Rough figures, taken from calculations and perturbed at random.

Going by approximate HSE06, the 3D migration energy barrier Em for boron diffusing interstitially in gallium phosphide (q=+1) should be about 0.93 eV.
For the 3D migration energy barrier Em for vacancy-assisted diffusion of substitutional vanadium on platinum sites in platinum (remark: In r2SCAN the guest polarises the host, so that the supercell has 14 Bohr magnetons at the lowest form, and 4 at the saddle), the approximate r²SCAN value is 1.36 eV.
The short answer is that the approximate r²SCAN Em along [0 0 1] for Ti migration by the interstitial mechanism in Ga2O3 (C2/m, β-phase, charge +4) is about 1.23 eV.
Modelling C migration by the interstitial mechanism in GaP (F-43m, zinc-blende, charge 0) with approximate r²SCAN, one finds that the 3D migration energy barrier Em is 0.8 eV.
Applied to titanium diffusing interstitially in zinc oxide (q=+4) (remark: In r2SCAN a form with the displaced host atom further from the guest, or the host further rearranged, lies up to 0.5 eV below the lowest compact form), approximate r²SCAN gives the (0 0 1) in-plane migration barrier as 1.8 eV.
